Approximate values from a learned model for materials that may not exist (not calculations)

Within ML-r²SCAN shifted to the HSE06 gap, K2Ac2Hf3O10 (I4/mmm) is found to have an optical birefringence at 589 nm of 0.026.

Within ML-r²SCAN+rVV10 shifted to the HSE06 gap, Rb4SnSiSe6 (P1) is found to have an optical birefringence at 589 nm of 0.169.